Ga₂Rh₃Sb [#191], neutral vacancy on the Sb sublattice, Sb-rich regime | ML-r2SCAN | defect formation enthalpy ΔH_f 2.5 eV
YOs5Si3 [P63/m], neutral Si vacancy, Si-rich | ML-r2SCAN | defect formation enthalpy ΔH_f 3.7 eV
ErO₉V₃ [#15], neutral vacancy on the O sublattice, O-rich regime | ML-r2SCAN | defect formation enthalpy ΔH_f 4.2 eV
Sr2CdGeTe [P63/mmc], neutral Te vacancy, Te-rich | ML-r2SCAN+rVV10 | defect formation enthalpy ΔH_f 4.5 eV
Ce₂NaRb₃Te₆ [#12], neutral vacancy on the Te sublattice, Te-rich regime | ML-r2SCAN+rVV10 | defect formation enthalpy ΔH_f 2.2 eV
Y2OsPd [Fm-3m], neutral Os vacancy, Os-rich | ML-r2SCAN | defect formation enthalpy ΔH_f 0.3 eV
COTaY [#129], neutral vacancy on the O sublattice, O-rich regime | ML-r2SCAN | defect formation enthalpy ΔH_f 6.1 eV
C₅Mn₄Ti [#87], neutral vacancy on the C sublattice, C-rich regime | ML-r2SCAN | defect formation enthalpy ΔH_f -0.1 eV
AgAl₇O₄₈Y₂₄ [#8], neutral vacancy on the O sublattice, O-rich regime | ML-r2SCAN | defect formation enthalpy ΔH_f 1.2 eV
K3ScN2 [P21/c], neutral N vacancy, N-rich | ML-r2SCAN | defect formation enthalpy ΔH_f 2.5 eV
BLuMnO₅ [#14], neutral vacancy on the O sublattice, O-rich regime | ML-r2SCAN+U | defect formation enthalpy ΔH_f 2.6 eV
AsMnRh₂ [#225], neutral vacancy on the Rh sublattice, Rh-rich regime | ML-r2SCAN | defect formation enthalpy ΔH_f 0.1 eV
Ag₂Ca₆N [#14], neutral vacancy on the N sublattice, N-rich regime | ML-r2SCAN | defect formation enthalpy ΔH_f 2.7 eV
GaPd₂Y₂ [#15], neutral vacancy on the Pd sublattice, Pd-rich regime | ML-r2SCAN | defect formation enthalpy ΔH_f 2.1 eV
N₄Nb₂Tb [#63], neutral vacancy on the N sublattice, N-rich regime | ML-r2SCAN | defect formation enthalpy ΔH_f 2.4 eV
In2UN4 [Fd-3m], neutral N vacancy, N-rich | ML-r2SCAN | defect formation enthalpy ΔH_f 1.3 eV
GaO₉V₃ [#15], neutral vacancy on the O sublattice, O-rich regime | ML-r2SCAN | defect formation enthalpy ΔH_f 3.6 eV
CrCu₄O₆Ti [#8], neutral vacancy on the Ti sublattice, Ti-rich regime | ML-r2SCAN+U | defect formation enthalpy ΔH_f 9.3 eV
Mo2P3 [C2/m], neutral P vacancy, P-rich | ML-PBEsol | defect formation enthalpy ΔH_f 2.6 eV
Cu₂SnTe₄Tl₂ [#42], neutral vacancy on the Cu sublattice, Cu-rich regime | ML-r2SCAN | defect formation enthalpy ΔH_f 0.1 eV
Cs2CaTe2 [Ibam], neutral Te vacancy, Te-rich | ML-r2SCAN+rVV10 | defect formation enthalpy ΔH_f 4.3 eV
In₂KLa₄N₃ [#11], neutral vacancy on the La sublattice, La-rich regime | ML-r2SCAN | defect formation enthalpy ΔH_f 3.7 eV
Pd₂S₄Sr [#11], neutral vacancy on the Sr sublattice, Sr-rich regime | ML-r2SCAN | defect formation enthalpy ΔH_f 6.6 eV
F₂InO₂Y [#115], neutral vacancy on the F sublattice, F-rich regime | ML-r2SCAN | defect formation enthalpy ΔH_f 5.5 eV